Surrogate-model predictions

monoclinic HfO₂ in P2₁/c, magnesium atom occupying a hafnium lattice site adjacent to a silicon atom occupying an oxygen lattice site by ML-HSE -> E_b (energy released on pairing) for Fermi level at the host's own trapped hole's level 1.3 eV
wurtzite GaN in P63mc, Ba on Ga's site next to Ta on Ga's site by surrogate HSE -> E_b (energy released on pairing) for (Ba_Ga–Ta_Ga)⁺ from Ba_Ga⁻ + Ta_Ga²⁺ 1.19 eV
Si-I, substitutional gold adjacent to an interstitial nitrogen atom by estimated HSE -> E_b (energy released on pairing) for neutral pair from neutral constituents 1.46 eV
cubic diamond (C), substitutional sulfur adjacent to an interstitial fluorine atom by ML-estimated HSE -> E_b (energy released on pairing) for neutral pair from neutral constituents 5.6 eV